Estimated by a model fitted to DFT

We ran ML-HSE06 on a nearest-neighbor pair of interstitial Mn and As in place of one Si atom in diamond cubic Si and found that its binding energy of the pair in charge state +1 is 0.08 eV.
We ran surrogate HSE06 on a nearest-neighbor pair of a Li interstitial and a K atom at an interstitial site in quartz (SiO2) in P3221 and found that its binding energy in the neutral charge state is 3.83 eV.
When the Si_Hf-Mn_i complex in ferroelectric orthorhombic HfO2 is calculated with surrogate HSE06, the binding energy with pair and constituents neutral is 1.2 eV.
When Ca on La's site next to Zn on Al's site in rhombohedral perovskite LaAlO3 is calculated with estimated HSE06, the fixed-charge binding energy for Ca_La(-1) + Zn_Al(-1) → Ca_La–Zn_Al(-2) is -0.12 eV.
We ran ML-predicted HSE06 on one S atom in place of a host O atom in the first coordination shell of a single W atom replacing In in bixbyite In2O3 in Ia-3 and found that its complex binding energy for total charge +7 is -3.09 eV.
We ran ML-HSE06 on a nearest-neighbor pair of a N_P substitution and Ga at an In site in zinc-blende InP and found that its binding energy of the pair in charge state 0 is -0.11 eV.
When an extra, interstitial Na atom beside substitutional Al on the C sublattice in diamond is calculated with estimated HSE06, the binding energy of the complex formed via Al_C(0) + Na_i(+1) → Al_C–Na_i(+1) is 0.82 eV.
We ran ML-HSE06 on a nearest-neighbor pair of S on the O site and a K_Ti substitution in rutile TiO2 and found that its binding energy with the Fermi level at mid-gap is 0.57 eV.
When the nearest-neighbour configuration of an interstitial Cl atom and a vacant Ca site in cubic CaF2 is calculated with ML-predicted HSE06, the charge-conserving binding energy for v_Ca(-2) + Cl_i(0) → v_Ca–Cl_i(-2) is 0.83 eV.
When Cu substituting for Al immediately neighbouring the Ge_Al substitutional defect in α-Al2O3 is calculated with ML-estimated HSE06, the binding energy for E_F pinned at mid-gap is 1.23 eV.
We ran ML-HSE06 on Al substituting for Si next to one Zn atom in place of a host Si atom in 4H-SiC and found that its binding energy of the -3 complex is -0.96 eV.
When the Li_Ga-Ni_i complex in zinc-blende GaAs in F-43m is calculated with ML-HSE06, the complex binding energy with E_F at the conduction band's bottom is 0.44 eV.
When tin on the zinc site paired with a lithium interstitial in wurtzite ZnO is calculated with ML-estimated HSE06, the binding energy (positive if they attract) (Sn_Zn(+2) + Li_i(+1) → Sn_Zn–Li_i(+3)) is -0.95 eV.
When substitutional Al on the Sn site and the Ti_Sn substitutional defect side by side in litharge-type SnO is calculated with ML-HSE06, the neutral-state association energy is -0.02 eV.
When Sn on Mo's site next to interstitial C in bulk 2H-MoS2 is calculated with ML-predicted HSE06, the binding energy (positive if they attract) (Sn_Mo(-1) + C_i(+1) → Sn_Mo–C_i(0)) is 2.05 eV.
We ran ML-predicted HSE06 on a Cl interstitial next to a H_i interstitial in cubic BAs in F-43m and found that its complex binding energy for total charge +1 is 0.88 eV.
We ran surrogate HSE06 on the first-neighbour pair formed by the Na-on-Ga substitution and an extra Be atom between lattice sites in β-Ga2O3 and found that its energy released by the reaction Na_Ga(0) + Be_i(+2) → Na_Ga–Be_i(+2) is 0.92 eV.
We ran estimated HSE06 on the first-neighbour pair formed by Si on the Ga sublattice and one Re atom in place of a host Ga atom in zinc-blende GaSb and found that its binding energy associated with Re_Ga(-1) + Si_Ga(+1) → Re_Ga–Si_Ga(0) is 0.26 eV.
When a single Sb atom replacing Hf and one Ti atom in place of a host Si atom side by side in HfSiO4 in I41/amd is calculated with surrogate HSE06, the neutral binding energy is 0.61 eV.
We ran ML-predicted HSE06 on the Li_Mg substitutional defect and Cu at an interstitial site side by side in MgO in Fm-3m and found that its binding energy of the complex formed via Li_Mg(-1) + Cu_i(+2) → Li_Mg–Cu_i(+1) is 1.51 eV.
When As on Zn's site next to Ca on Zn's site in zinc-blende ZnSe is calculated with ML-HSE06, the binding energy when E_F lies at the valence band's top is 0.25 eV.
When a Pt_Ge substitution paired with tin at a silicon site in zinc-blende SiGe (an ordered alloy) is calculated with ML-HSE06, the complex binding energy with E_F at the conduction band's bottom is 0.21 eV.
We ran ML-HSE06 on the W_Ce-Li_i complex in ceria (CeO2) in Fm-3m and found that its binding energy (positive if they attract) (W_Ce(-1) + Li_i(+1) → W_Ce–Li_i(0)) is 0.49 eV.
When the Zr-on-Al substitution and the Be interstitial side by side in wurtzite AlN in P63mc is calculated with ML-estimated HSE06, the binding energy (positive if they attract) (Fermi level at mid-gap) is -1 eV.
We ran ML-estimated HSE06 on indium on the germanium site paired with a nitrogen atom occupying an oxygen site in α-quartz GeO2 in P3121 and found that its E_B (neutral) is 1.49 eV.
When a nearest-neighbor pair of Sn substituting for In and Nb substituting for Zn in InGaZnO4 in P2/m (an ordered alloy) is calculated with ML-HSE06, the E_B (neutral) is -0.28 eV.
We ran surrogate HSE06 on the Te_O-H_i pair in monoclinic ZrO2 and found that its binding energy (positive if they attract) (Te_O(+2) + H_i(+1) → Te_O–H_i(+3)) is 0.14 eV.
We ran surrogate HSE06 on a complex of an extra Co atom between lattice sites and Li at a site normally held by W at nearest-neighbour separation in 2H-WS2 and found that its binding energy (positive if they attract) (Fermi level at mid-gap) is 1.8 eV.
When the nearest-neighbour pair of one Si atom in place of a host Sr atom and the Zr_Ti substitutional defect in tetragonal SrTiO3 is calculated with ML-estimated HSE06, the stabilization energy of the pair in Si_Sr(0) + Zr_Ti(0) → Si_Sr–Zr_Ti(0) is 0.01 eV.
When a Hf_Cu substitution next to Na on the Cu site in cuprite Cu2O is calculated with surrogate HSE06, the charge-neutral pair binding energy is 0.21 eV.
When a complex of a Na atom occupying a Ga site and a V_P vacancy in zinc-blende GaP is calculated with ML-estimated HSE06, the energy gain upon Na_Ga(0) + v_P(+1) → Na_Ga–v_P(+1) is 2.72 eV.
We ran surrogate HSE06 on the V_Sc-Cr_i pair in bixbyite Sc2O3 and found that its pair binding energy (v_Sc(0) + Cr_i(+2) → v_Sc–Cr_i(+2)) is 3.18 eV.